According to ML-HSE, CsAlTe2 (C2/m) has a predicted energy band gap of 2.80 eV.
At the ML-r²SCAN level, a Mo3Ag gate on a-ZrO2 (remark: a learned potential made the glass) shows an unrelaxed W_ad of 1.47 J/m².
At the ML-r2SCAN+U level, Ca8TiV3O18 (P-4m2) shows a predicted energy band gap of 0.98 eV.
According to ML-r2SCAN with HSE06 band edges, antisite beryllium on the scandium sublattice in BeSc2S4 (Fd-3m) (remark: further charges may be stable) has a (+1/0) donor level above the valence band of 0.22 eV.